a-Al0.51Hf0.32Si0.17Ox; ML-r2SCAN (remark: a learned potential made the glass); dielectric constant κ (static) 10.6
a-Zn0.67W0.22Ga0.11Ox; ML-r2SCAN (remark: a learned potential made the glass); dielectric constant κ (static) 12.8
amorphous Sb47S43Te10; ML-r2SCAN (remark: a learned potential made the glass); dielectric constant κ (static) 27.8
amorphous Ge34As10Te56; ML-r2SCAN (remark: a learned potential made the glass); dielectric constant κ (static) 25.5
amorphous Si48B24Nb17Al11 oxynitride with 20% N; ML-r2SCAN (remark: a learned potential made the glass); dielectric constant κ (static) 6.53
amorphous In43Sn27Mg18W12 oxide; ML-r2SCAN (remark: a learned potential made the glass); dielectric constant κ (static) 15.4
amorphous tellurium zirconium oxynitride (Te0.92Zr0.08O0.8N0.8); ML-r2SCAN (remark: a learned potential made the glass); dielectric constant κ (static) 22.5
amorphous As38Sb29Te33; ML-r2SCAN (remark: a learned potential made the glass); dielectric constant κ (static) 35.7
amorphous Ge63Nb31Ni6 oxide; ML-r2SCAN (remark: a learned potential made the glass); dielectric constant κ (static) 9.2
amorphous silicon yttrium oxynitride (Si0.83Y0.17O0.958N0.638); ML-r2SCAN (remark: a learned potential made the glass); dielectric constant κ (static) 8.2
a-W0.56Pb0.44Ox; ML-r2SCAN (remark: a learned potential made the glass); dielectric constant κ (static) 17.2
amorphous indium silicon oxynitride (In0.53Si0.47O0.248N0.991); ML-r2SCAN (remark: a learned potential made the glass); dielectric constant κ (static) 14.3
a-Ge0.52Zn0.4Sn0.08Ox; ML-r2SCAN (remark: a learned potential made the glass); dielectric constant κ (static) 10.3
amorphous Ge15Se71Te14; ML-r2SCAN (remark: a learned potential made the glass); dielectric constant κ (static) 10.9
a-Hf0.38Al0.29La0.22Zr0.11Ox; ML-r2SCAN (remark: a learned potential made the glass); dielectric constant κ (static) 18.3
a-Hf0.64Lu0.29Al0.07Ox; ML-r2SCAN (remark: a learned potential made the glass); dielectric constant κ (static) 17.1
amorphous silicon calcium oxynitride (Si0.69Ca0.31O1.314N0.25); ML-r2SCAN (remark: a learned potential made the glass); dielectric constant κ (static) 7.7
a-Te0.55Ge0.23In0.22; ML-r2SCAN (remark: a learned potential made the glass); dielectric constant κ (static) 25.5
amorphous Hf32Y26Zr25Pd17 oxide; ML-r2SCAN (remark: a learned potential made the glass); dielectric constant κ (static) 20.3
amorphous Si48Al42Ir10 oxide; ML-r2SCAN (remark: a learned potential made the glass); dielectric constant κ (static) 5.85
amorphous Sb24Ge12S64; ML-r2SCAN (remark: a learned potential made the glass); dielectric constant κ (static) 12.5
a-Hf0.77Sr0.23Ox; ML-r2SCAN (remark: a learned potential made the glass); dielectric constant κ (static) 17.0
a-Si0.5Al0.22Y0.15Zr0.13Ox; ML-r2SCAN (remark: a learned potential made the glass); dielectric constant κ (static) 8.2
a-Sn0.46Zn0.29Hf0.15Ga0.1Ox; ML-r2SCAN (remark: a learned potential made the glass); dielectric constant κ (static) 15.1
amorphous zirconium strontium oxynitride (Zr0.61Sr0.39O0.306N0.87); ML-r2SCAN (remark: a learned potential made the glass); dielectric constant κ (static) 21.2
amorphous tin indium gallium oxide (In/(Sn+In+Ga) = 0.41, Ga/(Sn+In+Ga) = 0.11); ML-r2SCAN (remark: a learned potential made the glass); dielectric constant κ (static) 15.1
a-Hf0.71P0.16Al0.13Ox; ML-r2SCAN (remark: a learned potential made the glass); dielectric constant κ (static) 14.0
amorphous Hf51Al36Zn13 oxide; ML-r2SCAN (remark: a learned potential made the glass); dielectric constant κ (static) 15.0
a-ZrHfGeOx (Zr:Hf:Ge = 61:23:16); ML-r2SCAN (remark: a learned potential made the glass); dielectric constant κ (static) 19.7
a-Hf0.54Si0.21Nb0.13La0.12Ox; ML-r2SCAN (remark: a learned potential made the glass); dielectric constant κ (static) 16.0
a-Ta0.5Si0.38Mg0.12Ox; ML-r2SCAN (remark: a learned potential made the glass); dielectric constant κ (static) 10.2
amorphous Si76Mg20Ge4 oxide; ML-r2SCAN (remark: a learned potential made the glass); dielectric constant κ (static) 4.95